Estimates for ideal, clean interfaces

ML-predicted r2SCAN+rVV10 predicts that Pm-3m TbMg (100) on top of P4/nmm LaCuOS (001) (remark: this method failed a lab check: work of separation) has a work of separation of 2.63 J/m².
ML-predicted r2SCAN+rVV10 predicts that Pm-3m LaZn(100) on P4/mmm MnIr(101) has a work of separation of 3.13 J/m².
ML-predicted r2SCAN+rVV10 predicts that Pnma FeB (001) on top of Fm-3m NiSi2 (110) has a work of separation of 2.77 J/m².
ML-predicted r2SCAN+rVV10 gives Fm-3m NaCl (100) on top of C2/m Lu2Si2O7 (110) a work of separation of 0.56 J/m².
ML-predicted r2SCAN+rVV10 gives I4/m Ti4O5 (101) on top of R-3m NaTmS2 (0001) (remark: this method failed a lab check: work of separation) a work of separation of 1.63 J/m².
ML-predicted r2SCAN+rVV10 gives Pm-3m KTaO3 (100) on top of I4_1/amd TiO2 (112) a work of separation of 1.22 J/m².
ML-predicted r2SCAN+rVV10 predicts that Fm-3m DyH2 (111) on top of P-3m1 Ac2O3 (01-11) (remark: this method failed a lab check: work of separation) has a work of separation of 0.91 J/m².
ML-predicted r2SCAN+rVV10 gives Pmn2_1 AgCu2PS4 (010) on top of Cmc2_1 K2Se3 (110) a work of separation of 0.51 J/m².
ML-predicted r2SCAN+rVV10 gives P2_1/c Pd7Se2 (001) on top of Pbcn Rh2O3 (100) (remark: this method failed a lab check: work of separation) a work of separation of 1.84 J/m².
ML-predicted r2SCAN+rVV10 gives Pm-3m SrHg(110) on Fm-3m SrF2(110) (remark: this method failed a lab check: work of separation) a work of separation of 0.97 J/m².
ML-predicted r2SCAN+rVV10 gives Fm-3m Al(100) on P21/m TiS3(101) (remark: this method failed a lab check: work of separation) a work of separation of 0.81 J/m².
ML-predicted r2SCAN+rVV10 predicts that I-42m Cu2CdSnTe4 (001) on top of Pna2_1 ZnCl2 (010) has a work of separation of 0.53 J/m².
ML-predicted r2SCAN+rVV10 gives Pnma ZrGe (010) on top of P2_12_12 Pd7Se4 (100) a work of separation of 3.07 J/m².
ML-predicted r2SCAN+rVV10 predicts that Pm-3m LaZn(100) on Pnma MoGe2(100) has a work of separation of 2.94 J/m².
ML-predicted r2SCAN+rVV10 gives P2_1/m ZrTe3 (001) on top of Fd-3m Mg2GeO4 (110) (remark: this method failed a lab check: work of separation) a work of separation of 0.41 J/m².
ML-predicted r2SCAN+rVV10 gives P6/mmm YB2 (11-20) on top of Fm-3m AgBr (100) (remark: this method failed a lab check: work of separation) a work of separation of 1.77 J/m².
ML-predicted r2SCAN+rVV10 predicts that R-3m B6O (0001) on top of P4_2/mnm MgH2 (101) has a work of separation of 3.18 J/m².
ML-predicted r2SCAN+rVV10 gives Pm-3m CoAl (110) on top of P6_3mc MoN (10-10) a work of separation of 3.32 J/m².
ML-predicted r2SCAN+rVV10 predicts that P4_2/mnm MoO2 (001) on top of Pm-3m NbIr3 (100) has a work of separation of 2.96 J/m².
ML-predicted r2SCAN+rVV10 gives Fm-3m TbAs(100) on Fm-3m Co2MnGa(110) a work of separation of 2.14 J/m².
ML-predicted r2SCAN+rVV10 predicts that P63mc ZnO(10-10) on F-43m AlSb(110) has a work of separation of 1 J/m².
ML-predicted r2SCAN+rVV10 predicts that Ce (001) on RuO2 (110) (remark: this method has passed no lab check, and failed one on pairs that react) has a work of separation of 5.4 J/m².
ML-predicted r2SCAN+rVV10 predicts that Pa-3 RuS2 (100) on top of P4/nmm SrTiN2 (001) has a work of separation of 0.92 J/m².
ML-predicted r2SCAN+rVV10 predicts that Pm-3m VTc (100) on top of P6/mmm TaB2 (10-11) has a work of separation of 4.96 J/m².
ML-predicted r2SCAN+rVV10 predicts that Pm-3m BaZrO3(110) on Fm-3m Li2O(111) has a work of separation of 0.48 J/m².
ML-predicted r2SCAN+rVV10 gives Pm-3m LaMg(110) on C2/m Y2Si2O7(110) (remark: this method failed a lab check: work of separation) a work of separation of 1.1 J/m².
ML-predicted r2SCAN+rVV10 gives Fm-3m Co2FeSi (110) on top of Fm-3m CoSi2 (110) a work of separation of 3.96 J/m².
ML-predicted r2SCAN+rVV10 gives P6_3/mmc Be (0001) on top of P-43m Cu3TaTe4 (110) (remark: this method failed a lab check: work of separation) a work of separation of 0.72 J/m².
ML-predicted r2SCAN+rVV10 gives P6/mmm MgB2 (10-11) on top of Pa-3 PdAs2 (110) a work of separation of 1.88 J/m².
ML-predicted r2SCAN+rVV10 predicts that P63/mmc Ti2InN(0001) on Pm-3n Nb3Sn(111) has a work of separation of 3.89 J/m².
ML-predicted r2SCAN+rVV10 predicts that Pm-3m PbTiO3(100) on P4/nmm LaSF(001) has a work of separation of 1.15 J/m².
ML-predicted r2SCAN+rVV10 predicts that P6_3/mmc MnAs (10-10) on top of P4/nmm ThOTe (001) (remark: this method failed a lab check: work of separation) has a work of separation of 0.36 J/m².